Properties predicted by machine learning for materials that may not exist (not calculations).

KMn₂Co₃Ir₂O₁₅ [C2, #5] / ML-r2SCAN+U / hole effective mass: 4 m_0
Ni₄Nb₂O₉ [P-43n, #218] / ML-r2SCAN+U+rVV10 / hole effective mass: 7 m_0
Al4Ga7Si7As11 [P21/c] / ML-r2SCAN+rVV10 / hole effective mass: 0.4 m_0
(NH₄)₂Cd₃(CrO₄)₃(OH)₂·2H₂O [Cmc2₁, #36] / ML-r2SCAN+rVV10 / hole effective mass: 10 m_0
NaAu₃SeS [P2₁, #4] / ML-r²SCAN / hole effective mass: 0.9 m_0
Ti₂Pt₂SnTe [P2₁/c, #14] / ML-r²SCAN / hole effective mass: 1.2 m_0
Sr₆AlIBr₂N₄ [P-1, #2] / ML-r²SCAN / hole effective mass: 13 m_0
Ca₁₀(PO₄)₆S [P-3, #147] / ML-r²SCAN / hole effective mass: 19 m_0